Machine-learning estimates for possibly hypothetical materials (not calculations)

ML-r2SCAN with HSE06 band edges predicts that the diamond(001)–ScPd<sub>3</sub> interface (remark: this method failed a lab check) has an n-type Schottky barrier of 4.3 eV. ML-r2SCAN with HSE06 band edges gives the AlN(10-10)–Zr<sub>2</sub>Rh interface (remark: this method failed a lab check) an n-type Schottky barrier of 2.6 eV. ML-r2SCAN with HSE06 band edges gives Sc on c-BN(110) (remark: this method failed a lab check) an n-type Schottky barrier of 3.5 eV. ML-r2SCAN with HSE06 band edges predicts that Fe3Ge on Ge(110) (remark: this method failed a lab check) has an n-type Schottky barrier of 0.5 eV. ML-r2SCAN with HSE06 band edges gives the 4H-SiC(000-1)–Ti<sub>3</sub>Ir interface (remark: this method failed a lab check) an n-type Schottky barrier of 1.1 eV. ML-r2SCAN with HSE06 band edges gives the Si(110)–RuB<sub>2</sub> interface, with segregated S (remark: this method failed a lab check) an n-type Schottky barrier of 0.4 eV. ML-r2SCAN with HSE06 band edges gives the O-terminated diamond(111)–Hf interface (remark: this method failed a lab check) an n-type Schottky barrier of 3.4 eV. ML-r2SCAN with HSE06 band edges gives the Si(111)–NbSn<sub>2</sub> interface (remark: this method failed a lab check) an n-type Schottky barrier of 0.5 eV. ML-r2SCAN with HSE06 band edges gives the Si(110)–TiCu<sub>2</sub>Al interface (remark: this method failed a lab check) an n-type Schottky barrier of 0.4 eV. ML-r2SCAN with HSE06 band edges gives the ZnS(001)–Sc<sub>2</sub>Pt interface (remark: this method failed a lab check) an n-type Schottky barrier of 0.9 eV. ML-r2SCAN with HSE06 band edges gives WC on ZnO(000-1) (remark: this method failed a lab check) an n-type Schottky barrier of 0.0 eV. ML-r2SCAN with HSE06 band edges gives the ZnO(000-1)–HfNi<sub>2</sub>Si<sub>2</sub> interface (remark: this method failed a lab check) an n-type Schottky barrier of -0.2 eV. ML-r2SCAN with HSE06 band edges predicts that the InAlP<sub>2</sub>(001)–HfRh interface (remark: this method failed a lab check) has an n-type Schottky barrier of 1.0 eV. ML-r2SCAN with HSE06 band edges predicts that TiZn3 on F-terminated diamond(001) (remark: this method failed a lab check) has an n-type Schottky barrier of 0.7 eV. ML-r2SCAN with HSE06 band edges gives the H-terminated diamond(110)–TaNi<sub>3</sub> interface (remark: this method failed a lab check) an n-type Schottky barrier of 4.9 eV. ML-r2SCAN with HSE06 band edges gives the 6H-SiC(000-1)–TaAl<sub>3</sub> interface (remark: this method failed a lab check) an n-type Schottky barrier of 2.0 eV. ML-r2SCAN with HSE06 band edges predicts that the AlAs(110)–LaPt<sub>5</sub> interface (remark: this method failed a lab check) has an n-type Schottky barrier of 0.9 eV. ML-r2SCAN with HSE06 band edges predicts that the α-Ga<sub>2</sub>O<sub>3</sub>(0001)–PtIn<sub>2</sub> interface (remark: this method failed a lab check) has an n-type Schottky barrier of 1.4 eV. ML-r2SCAN with HSE06 band edges predicts that Ti2Pd3 on InAlP2(001) (remark: this method failed a lab check) has an n-type Schottky barrier of 1.0 eV. ML-r2SCAN with HSE06 band edges gives MgB2 on c-BN(001) (remark: this method failed a lab check) an n-type Schottky barrier of 3.0 eV. ML-r2SCAN with HSE06 band edges gives the β-Ga<sub>2</sub>O<sub>3</sub>(-201)–α-FeSi<sub>2</sub> interface (remark: this method failed a lab check) an n-type Schottky barrier of -0.2 eV. ML-r2SCAN with HSE06 band edges gives the Si(111)–Pt<sub>2</sub>Sn<sub>3</sub> interface, with segregated Cl (remark: this method failed a lab check) an n-type Schottky barrier of 0.6 eV. ML-r2SCAN with HSE06 band edges gives ScAg on InP(001) (remark: this method failed a lab check) an n-type Schottky barrier of 0.1 eV. ML-r2SCAN with HSE06 band edges gives VSi2 on β-Ga2O3(-201) (remark: this method failed a lab check) an n-type Schottky barrier of -0.1 eV. ML-r2SCAN with HSE06 band edges gives the SiGe(001)–TiSi<sub>2</sub> interface (remark: this method failed a lab check) an n-type Schottky barrier of 0.6 eV. ML-r2SCAN with HSE06 band edges gives the GaN(10-10)–Ti<sub>5</sub>Si<sub>3</sub> interface (remark: this method failed a lab check) an n-type Schottky barrier of 0.7 eV. ML-r2SCAN with HSE06 band edges predicts that the Ga<sub>2</sub>AsP(001)–ScNiSi interface (remark: this method failed a lab check) has an n-type Schottky barrier of 0.9 eV. ML-r2SCAN with HSE06 band edges gives Ti2Cu3 on AlGaN2(10-10) (remark: this method failed a lab check) an n-type Schottky barrier of 1.3 eV. ML-r2SCAN with HSE06 band edges gives the SiGe(001)–Rh<sub>2</sub>P interface (remark: this method failed a lab check) an n-type Schottky barrier of 0.7 eV. ML-r2SCAN with HSE06 band edges gives the Si(111)–TiP interface (remark: this method failed a lab check) an n-type Schottky barrier of 0.3 eV. ML-r2SCAN with HSE06 band edges gives the AlAs(001)–Ti<sub>5</sub>Sn<sub>3</sub> interface (remark: this method failed a lab check) an n-type Schottky barrier of 0.8 eV. ML-r2SCAN with HSE06 band edges gives the Ga<sub>2</sub>AsSb(110)–V<sub>2</sub>Ga<sub>5</sub> interface (remark: this method failed a lab check) an n-type Schottky barrier of 0.2 eV.